# ML estimates for materials that may not exist (not simulated directly)

Pr2Co2O3S2 [I4/mmm]
functional: ML-HSE06
remark: 4f levels left out
estimated Eg: 2.92 eV

Li3NbO4 [I-43m], interstitial Li
functional: ML-r²SCAN with HSE06 band edges
remark: further charges may be stable
(+/0) CTL above the VBM: 4.65 eV

B2N2W3 [No. 194], (10-11) surface plane
functional: ML-r²SCAN
electron work function: 4.94 eV

HfN2Sr [No. 129], V_{Hf}
functional: ML-HSE06
remark: further charges may be stable
(0/−) CTL above the VBM: 1.22 eV

Pt2Al3 [I4/mmm]
functional: ML-r²SCAN, from the Fermi surface
⟨ħω_p⟩: 6.06 eV

BL ZrSnTe
functional: ML-r²SCAN+rVV10
remark: this method failed a lab check
interfacial work of separation: 0.465 J m⁻²

molybdenum(111) (Im-3m)/CuBSe2(110) (I-42d) interface
functional: ML-r²SCAN+rVV10 with HSE06 band edges
remark: this method failed a lab check
n-type SBH: 1.41 eV

Ba4Ta2O9(10-10) (P63/m)/titanium dioxide (100) (P42/mnm) heterostructure
functional: ML-r²SCAN+rVV10 with HSE06 band edges
valence band offset of Ba4Ta2O9 with respect to TiO2: 1.47 eV

amorphous Sb28Sn7Se65
functional: ML-r²SCAN
remark: a learned potential made the glass
static dielectric constant: 25.8

a-SiO2/a-HfO2 (oxide layer: 50% B + 50% Tc)
functional: ML-r²SCAN
remark: a learned potential made the glass; this method failed a lab check; the HfO2 is largely crystalline
Vt shift: -0.251 V

GaSnTe [No. 166], (0001) surface plane
functional: ML-r²SCAN+rVV10
specific surface energy: 0.12 J m⁻²

FeGa12Sc15Zr6 [No. 160]
functional: ML-r²SCAN
G-modulus: 55 GPa

indium phosphide (110) (F-43m) on a zinc thioaluminate (110) (Fd-3m) substrate
functional: ML-r²SCAN+rVV10
remark: this method failed a lab check
separation work: 0.59 J m⁻²

InNbSi [No. 129], V_{Nb}^×, in the niobium-rich limit
functional: ML-r²SCAN
formation energy E_f: 2.49 eV

Li2PdO2(001) (Immm)/lanthanum scandate (001) (Pnma) heterostructure
functional: ML-r²SCAN+rVV10 with HSE06 band edges
valence band offset of Li2PdO2 with respect to LaScO3: 0.74 eV

O4YZn3 [No. 223], (111) surface plane
functional: ML-GGA-PBEsol
specific surface energy: 0.47 J m⁻²

amorphous 83.7SiO2·8.7Sc2O3·7.6Al2O3
functional: ML-r²SCAN
remark: a learned potential made the glass
per-atom formation energy: -3.03 eV per atom

Ba2Mo2N4Sn [No. 63]
functional: ML-vdW-DF-cx
estimated Eg: 0.00 eV

Cu2BeSnSe4 [I-4], Mg on Cu's site
functional: ML-HSE06
remark: further charges may be stable
(+/0) CTL above the VBM: 1.19 eV

Bi2NiS4 [No. 166], (12-32) surface plane
functional: ML-r²SCAN
specific surface energy: 0.33 J m⁻²

a-SiO2/a-HfO2 (oxide layer: 75% Lu + 25% Y)
functional: ML-r²SCAN
remark: a learned potential made the glass; this method failed a lab check; the HfO2 is largely crystalline
Vt shift: -0.270 V

TiGe15H64 [P1], (100) surface
functional: ML-r²SCAN+rVV10
specific surface energy: 0.06 J m⁻²

AgO4Se [No. 2], 300 K
functional: ML-r²SCAN
kL (no isotope scattering): 2.27 W/(m·K)

HfNb2Pd [P4mm]
functional: ML-r²SCAN+rVV10
formation energy from the elements: -0.27 eV per atom